Q: What does ML-r2SCAN on a learned potential's paths give for Ag interstitial migration in AgAuCa (Pnma, orthorhombic) (path: the easiest)?
A: The migration barrier is 0.16 eV.

Q: What does ML-HSE06 on a learned potential's paths give for Cl vacancy hopping in vacancy-ordered double perovskite NbCs<sub>2</sub>Cl<sub>6</sub> (ion charge: -1, path: the easiest)?
A: The migration barrier is 0.54 eV.

Q: What does ML-r2SCAN on a learned potential's paths give for Er vacancy hopping in ErS<sub>2</sub> (P4/nmm, tetragonal) (path: the easiest)?
A: The migration barrier is 1.58 eV.

Q: What does ML-r2SCAN on a learned potential's paths give for La migration by the vacancy mechanism in LaRhZn (Cmcm) (path: the easiest)?
A: The migration barrier is 0.99 eV.

Task: estimate the ML-r2SCAN on a learned potential's paths result for O vacancy hopping in TiCu<sub>2</sub>O<sub>4</sub> (Imma, orthorhombic) (path: the easiest).
Answer: migration barrier 0.62 eV

Q: What does ML-HSE06 on a learned potential's paths give for Mg vacancy hopping in Mg<sub>2</sub>O<sub>2</sub> (P6<sub>3</sub>/mmc, hexagonal) (ion charge: 1, path: the easiest)?
A: The migration barrier is 1.36 eV.

Q: What does ML-HSE06 on a learned potential's paths give for Ca vacancy hopping in CaSr<sub>2</sub>F<sub>6</sub> (I4/mmm, tetragonal) (ion charge: 2, path: the easiest)?
A: The migration barrier is 1.87 eV.

Task: estimate the ML-HSE06 on a learned potential's paths result for Ra interstitial migration in RaCN<sub>2</sub> (I-42d, tetragonal) (ion charge: 2, path: the easiest).
Answer: migration barrier 0.40 eV

Task: estimate the ML-r2SCAN+rVV10 on a learned potential's paths result for Cu interstitial migration in ScCuBaS<sub>2</sub>Se (Cmcm, orthorhombic) (ion charge: 1, path: the easiest).
Answer: migration barrier 0.42 eV

Task: estimate the ML-r2SCAN on a learned potential's paths result for Sc interstitial migration in ScLaNaSbO<sub>6</sub> (Pc, monoclinic) (ion charge: 1, path: the easiest).
Answer: migration barrier 1.58 eV

Task: estimate the ML-HSE06 on a learned potential's paths result for Al vacancy hopping in Al<sub>3</sub>SiGe<sub>3</sub>BiO<sub>14</sub> (Cc, monoclinic) (ion charge: 3, path: the easiest).
Answer: migration barrier 2.22 eV

Task: estimate the ML-r2SCAN on a learned potential's paths result for P vacancy hopping in Li<sub>6</sub>PS<sub>5</sub>At (Cc, monoclinic) (ion charge: 1, path: the easiest).
Answer: migration barrier 1.19 eV